Estimates, from a fitted model

Columns: ML-estimated band-gap energy [eV]; ML-estimated Young's modulus [GPa]; ML-estimated volume per atom [Å³]; ML-estimated formation enthalpy [eV per atom]
CsCaAsO4 is 5.42 67 17.29 -2.40
Mo0.8S2W0.2 is 1.97 99 17.68 -0.96
In5Zn4CsO12 is 2.80 136 13.39 -1.85
Co0.85Fe0.15I2O6 is 2.89 49.7 14.50 -0.61
LuAg0.12Cu2.88Te3 is 0.39 62 23.1 -0.61
TeSe4Cl6 is 2.30 15.3 29.7 -0.42
GeC0.7Ti0.3 (space group P63mc) is 1.07 175 14.43 0.04
Bi2Se2.56S0.44 is 0.37 52 28.0 -0.30